Surrogate-model predictions

formula & method & remark & separation work [J m⁻²] \\
\hline
tetragonal SnF4 (001) grown on monoclinic Cu2GeS3 (010) & ML-predicted r2SCAN+rVV10 & - & 0.18 \\
P63mc BeO(10-10) on Fm-3m BaSe(100) & ML-predicted r2SCAN+rVV10 & - & 0.46 \\
NaCl-type TbAs (100) grown on orthorhombic NiGe (011) & ML-predicted r2SCAN+rVV10 & - & 1.33 \\
Fm-3m HoTe(100) on F-43m LiAlSi(110) & ML-predicted r2SCAN+rVV10 & this method failed a lab check: work of separation & 1 \\
C2/c Li3TaO4(001) on Fm-3m LiF(100) & ML-predicted r2SCAN+rVV10 & - & 0.39 \\
cubic CoAl (110) grown on cubic SrN2O6 (110) & ML-predicted r2SCAN+rVV10 & this method failed a lab check: work of separation & 0.94 \\
P63/mcm Ti5Si3(10-11) on P-3m1 SrMg2Sb2(10-11) & ML-predicted r2SCAN+rVV10 & this method failed a lab check: work of separation & 1.6 \\
tetragonal Nb4N5 (001) grown on monoclinic MgWO4 (010) & ML-predicted r2SCAN+rVV10 & this method failed a lab check: work of separation & 1.25 \\
face-centered cubic Ag (111) grown on orthorhombic CdP2 (010) & ML-predicted r2SCAN+rVV10 & this method failed a lab check: work of separation & 1.03 \\
hexagonal Co (10-10) grown on orthorhombic Sb2Se3 (101) & ML-predicted r2SCAN+rVV10 & this method failed a lab check: work of separation & 2.12 \\
P42/mnm RuO2(100) on R-3m RbNdO2(10-14) & ML-predicted r2SCAN+rVV10 & this method failed a lab check: work of separation & 1.26 \\
R-3m Bi(01-12) on Pnma SrZnO2(101) & ML-predicted r2SCAN+rVV10 & this method failed a lab check: work of separation & 0.67 \\
orthorhombic Ru2Si (010) grown on D88 Ti5Si3 (10-10) & ML-predicted r2SCAN+rVV10 & - & 5.11 \\
cubic TaN (100) grown on hexagonal Mg (10-10) & ML-predicted r2SCAN+rVV10 & - & 1.66 \\
cubic TiRu (100) grown on cubic BaO (100) & ML-predicted r2SCAN+rVV10 & this method failed a lab check: work of separation & 1.36 \\
tetragonal PbTiO3 (100) grown on orthorhombic Si2N2O (100) & ML-predicted r2SCAN+rVV10 & - & 1.3 \\
oP10-CrB4 (100) grown on cubic YSb (100) & ML-predicted r2SCAN+rVV10 & - & 2.64 \\
P63/mmc Ti3Al(0001) on P63/mmc Na3As(0001) & ML-predicted r2SCAN+rVV10 & this method failed a lab check: work of separation & 1.18 \\
orthorhombic TiSi (210) grown on ε-Cu15Si4 (100) & ML-predicted r2SCAN+rVV10 & - & 2.63 \\
cubic ScAl3 (100) grown on tetragonal Hf2Si (001) & ML-predicted r2SCAN+rVV10 & - & 3.94 \\
Cmcm ZrSi(010) on Fm-3m Cs2ZrCl6(100) & ML-predicted r2SCAN+rVV10 & this method failed a lab check: work of separation & 0.25 \\
hexagonal Nb3S4 (10-10) grown on face-centered cubic Rh (111) & ML-predicted r2SCAN+rVV10 & - & 2.47 \\
cementite-type Cr3C (010) grown on L12 ThRh3 (110) & ML-predicted r2SCAN+rVV10 & - & 5.4 \\
face-centered cubic Pt (100) grown on cubic ScAl3 (111) & ML-predicted r2SCAN+rVV10 & - & 5.21 \\